A fitted model's guesses for possibly hypothetical materials (not calculations):

Task: estimate the ML-r2SCAN meta-GGA result for a (111) slab of ZnV in Pm-3m.
Answer: surface energy σ 2.18 J m-2

Task: estimate the ML-r2SCAN meta-GGA result for YPd5CuHg2 in P4/mmm.
Answer: predicted bandgap energy 0.00 eV

Q: What does ML-r2SCAN meta-GGA give for Al4RuMg in Pmma?
A: The heat of formation is -0.33 eV/atom.

Task: estimate the ML-r2SCAN meta-GGA result for Th3Te2P6PbAu6 in Pmn2_1.
Answer: valence-band hole effective mass 0.58 mₑ

Task: estimate the ML-r2SCAN meta-GGA result for the scandium–germanium anti-site defect pair in ScInGeO5 in Pbam (charge: 0).
Answer: defect formation energy E_form of a closely spaced antisite pair 1.21 eV

Task: estimate the ML-r2SCAN+rVV10 with HSE06 band edges result for orthorhombic Sr2PdO3(001) on cubic Si(110), lattice match 3.
Answer: valence band offset E_v(film) − E_v(substrate) -0.68 eV

Task: estimate the ML-DD-r2SCANH with spin-orbit coupling result for CuHgSCl in P6122.
Answer: predicted bandgap energy 2.09 eV

Q: What does ML-r2SCAN+rVV10 with HSE06 band edges give for Zr(0001) deposited on CaO(110) (rock salt structure)?
A: The Schottky barrier Φ_n is 1.21 eV.

Task: estimate the ML-r2SCAN with HSE06's shift result for amorphous Se83Te9As8 (remark: a learned potential made the glass; this method failed a lab check).
Answer: predicted Tauc-plot optical bandgap 1.25 eV

Q: What does an ML model of a dielectric-dependent hybrid+SOC give for the BiScO3–PbZr0.25Ti0.75O3 heterointerface, strained to SrHfO3 (001) (remark: this method failed a lab check)?
A: The valence band offset E_v(first layer) − E_v(second layer) is -0.24 eV.

Q: What does ML-r2SCAN meta-GGA give for Mo2CaO7 in P2_1?
A: The valence-band hole effective mass is 22.5 mₑ.

Q: What does ML-r2SCAN meta-GGA give for the gold–palladium anti-site defect pair in Au3PdBa8 in R-3m (charge: 0)?
A: The defect formation energy E_form of a closely spaced antisite pair is -0.07 eV.